Estimated by a model fitted to DFT

In on Ga's site next to Li on Ga's site in beta-Ga2O3 (space group C2/m) was studied in ML-HSE06 hybrid DFT (remark: shallow levels aren't counted), where its E(0/-) - E_VBM equals 1.36 eV.
Within ML-estimated HSE06 hybrid DFT, Li on Hf's site next to Zr on Hf's site in monoclinic HfO2 (space group P21/c) (remark: shallow levels aren't counted) is found to have an E(-/3-) - E_VBM of 1.73 eV.
Within surrogate HSE06 hybrid DFT, a selenium–oxygen defect pair (Se(O)–O(i)) in hexagonal La2O3 (space group P-3m1, trigonal) (remark: shallow levels aren't counted) is found to have an E(0/2-) - E_VBM of 2.49 eV.
Li on Hf's site next to interstitial Co in HfZrO4 (space group Pc) (an ordered alloy) was studied in ML-predicted HSE06 hybrid DFT (remark: shallow levels aren't counted), where its E(3-/4-) - E_VBM equals 5.46 eV.
Within ML-predicted HSE06 hybrid DFT, an arsenic–nitrogen defect pair (As(Ti)–N(i)) in anatase (TiO2) (remark: shallow levels aren't counted) is found to have an E(0/2-) - E_VBM of 3.38 eV.
A gallium–vacancy defect pair (Ga(In)–Vac(P)) in InP was studied in ML-predicted HSE06 hybrid DFT (remark: shallow levels aren't counted), where its E(+/-) - E_VBM equals 1.19 eV.
A magnesium–potassium defect pair (Mg(B)–K(i)) in h-BN was studied in surrogate HSE06 hybrid DFT (remark: shallow levels aren't counted), where its E(+/0) - E_VBM equals 1.17 eV.
Na on Si's site next to P on Si's site in α-quartz SiO2 (space group P3221) was studied in estimated HSE06 hybrid DFT (remark: shallow levels aren't counted), where its E(0/-) - E_VBM equals 2.58 eV.
Within surrogate HSE06 hybrid DFT, a cobalt–copper defect pair (Co(i)–Cu(i)) in Si (remark: shallow levels aren't counted) is found to have an E(+/0) - E_VBM of 0.74 eV.
Within estimated HSE06 hybrid DFT, Sc on Zn's site next to interstitial Ni in zinc-blende ZnSe (space group F-43m) (remark: shallow levels aren't counted) is found to have an E(2+/+) - E_VBM of 0.57 eV.
A calcium–iodine defect pair (Ca(Ga)–I(N)) in GaN was studied in ML-predicted HSE06 hybrid DFT (remark: shallow levels aren't counted), where its E(2+/+) - E_VBM equals 0.13 eV.
Within ML-predicted HSE06 hybrid DFT, a beryllium–antimony defect pair (Be(C)–Sb(Si)) in 4H-SiC (remark: shallow levels aren't counted) is found to have an E(0/-) - E_VBM of 1.09 eV.
A selenium–nickel defect pair (Se(Ge)–Ni(i)) in Ge was studied in ML-estimated HSE06 hybrid DFT (remark: shallow levels aren't counted), where its E(+/0) - E_VBM equals 0.74 eV.
Within ML-estimated HSE06 hybrid DFT, As on O's site next to Sn on Ga's site in InGaZnO4 (space group P2/m) (an ordered alloy) (remark: shallow levels aren't counted) is found to have an E(6+/4+) - E_VBM of 0.55 eV.
S on F's site next to Sr on Ca's site in CaF2 (space group Fm-3m) was studied in surrogate HSE06 hybrid DFT (remark: shallow levels aren't counted), where its E(3+/+) - E_VBM equals 2.43 eV.
A sodium–beryllium defect pair (Na(Al)–Be(i)) in AlN was studied in ML-predicted HSE06 hybrid DFT (remark: shallow levels aren't counted), where its E(+/0) - E_VBM equals 0.77 eV.
Within ML-estimated HSE06 hybrid DFT, a cobalt–chromium defect pair (Co(i)–Cr(i)) in monoclinic ZrO2 (remark: shallow levels aren't counted) is found to have an E(0/-) - E_VBM of 4.66 eV.
Within surrogate HSE06 hybrid DFT, a defect pair of lanthanum substituting for aluminum and the vanadium interstitial in alpha-Al2O3 (remark: shallow levels aren't counted) is found to have an E(0/-) - E_VBM of 7.18 eV.
Within ML-HSE06 hybrid DFT, a hafnium–carbon defect pair (Hf(In)–C(i)) in c-In2O3 (remark: shallow levels aren't counted) is found to have an E(5+/3+) - E_VBM of 1.29 eV.
Within surrogate HSE06 hybrid DFT, Mg on B's site next to interstitial H in cubic BAs (space group F-43m) (remark: shallow levels aren't counted) is found to have an E(0/2-) - E_VBM of 1.59 eV.
A germanium–carbon defect pair (Ge(Si)–C(i)) in β-Si3N4 was studied in surrogate HSE06 hybrid DFT (remark: shallow levels aren't counted), where its E(+/0) - E_VBM equals 2.05 eV.
A platinum–iron defect pair (Pt(C)–Fe(i)) in diamond (C) was studied in ML-estimated HSE06 hybrid DFT (remark: shallow levels aren't counted), where its E(-/2-) - E_VBM equals 5.16 eV.
A carbon–nickel defect pair (C(O)–Ni(i)) in MgO was studied in ML-estimated HSE06 hybrid DFT (remark: shallow levels aren't counted), where its E(2+/+) - E_VBM equals 2.31 eV.
Within ML-predicted HSE06 hybrid DFT, a magnesium–yttrium defect pair (Mg(Hf)–Y(Hf)) in HfSiO4 (space group I41/amd, tetragonal) (remark: shallow levels aren't counted) is found to have an E(+/0) - E_VBM of 0.21 eV.
Interstitial Fe next to interstitial vanadium (V, which isn't a vacancy) in Cu2O (space group Pn-3m) was studied in surrogate HSE06 hybrid DFT (remark: shallow levels aren't counted), where its E(+/0) - E_VBM equals 1.46 eV.
Within surrogate HSE06 hybrid DFT, an aluminum–sodium defect pair (Al(Y)–Na(Y)) in C-type Y2O3 (remark: shallow levels aren't counted) is found to have an E(-/2-) - E_VBM of 1.5 eV.
Within estimated HSE06 hybrid DFT, a boron–chlorine defect pair (B(Be)–Cl(O)) in alpha-BeO (remark: shallow levels aren't counted) is found to have an E(2+/0) - E_VBM of 5.94 eV.
Within estimated HSE06 hybrid DFT, a carbon–yttrium defect pair (C(O)–Y(Si)) in zircon-type ZrSiO4 (remark: shallow levels aren't counted) is found to have an E(+/0) - E_VBM of 3.48 eV.
Within ML-predicted HSE06 hybrid DFT, a carbon–copper defect pair (C(i)–Cu(i)) in cassiterite (SnO2) (remark: shallow levels aren't counted) is found to have an E(+/0) - E_VBM of 2.63 eV.
A gold–sulfur defect pair (Au(Si)–S(Ge)) in zinc-blende SiGe (space group F-43m, cubic) (ordered mixed crystal) was studied in ML-estimated HSE06 hybrid DFT (remark: shallow levels aren't counted), where its E(+/0) - E_VBM equals 0.33 eV.
Within ML-estimated HSE06 hybrid DFT, a silicon–nitrogen defect pair (Si(S)–N(i)) in zinc-blende ZnS (remark: shallow levels aren't counted) is found to have an E(3+/2+) - E_VBM of 0.11 eV.
Within ML-predicted HSE06 hybrid DFT, Cl on As's site next to Lu on Ga's site in zinc-blende GaAs (space group F-43m) (remark: shallow levels aren't counted) is found to have an E(+/0) - E_VBM of 0.92 eV.